Approximate values from a learned model for possibly hypothetical materials.

Compound, Space group, Theory, m_h* (DOS) [mₑ]
ordered KSr₀.₅Ca₀.₅Sb, "P3̄m1, No. 164", ML-r2SCAN+rVV10, 1.10
Sr₅Ca₃Mn₃Zr₅O₂₄, "P1, No. 1", ML-r2SCAN+U, 5.6
Gd₂GaSe₂F₅, "P31m, No. 157", ML-r2SCAN meta-GGA, 3.32
sodium molybdenum fluoride (Na₂MoF₅), "C2/c, No. 15", ML-r2SCAN+U, 19.7
CaAlO(BO₃), "Pnma, No. 62", ML-r2SCAN meta-GGA, 5.8
Na₂ZrPt₄Rh₂SeS₉, "C2/m, No. 12", ML-r2SCAN meta-GGA, 2.51
Sr₇U₃Mn₂Cu₄O₂₃, "P1̄, No. 2", ML-r2SCAN+U, 2.97
Fe3CrO6, I-4m2, ML-r2SCAN+U, 4.6
Ba₂CuGe₂OS₆, "P4̄2₁m, No. 113", ML-r2SCAN meta-GGA, 6.4
Tl2PdF6, Fm-3m, ML-r2SCAN+rVV10, 8.8
sodium chromium fluoride (Na₂CrF₄), "P2₁/c, No. 14", ML-r2SCAN+U, 14.2
sodium tin arsenide (Na₂SnAs₂), "Ibam, No. 72", ML-r2SCAN+rVV10, 1.40
strontium silver scandium sulfide (SrAgScS₃), "C2/m, No. 12", ML-r2SCAN meta-GGA, 0.82
Sr4CaMg7V8O32, P1, ML-r2SCAN meta-GGA, 11.2
actinium gallium rhodium oxide (Ac₃Ga₂RhO₉), "P3̄m1, No. 164", ML-r2SCAN meta-GGA, 12.3
strontium ruthenium oxide (Sr₂Ru₃O₈), "P6₃mc, No. 186", ML-r2SCAN meta-GGA, 10.4